# Values estimated by a neural network for real and hypothetical materials (not first-principles results)

[ML-r2SCAN] monoclinic CuHLiO5S [P2_1/m], for T = 300 K: lattice thermal conductivity κ_pure of isotopically pure material = 2.37 W m-1 K-1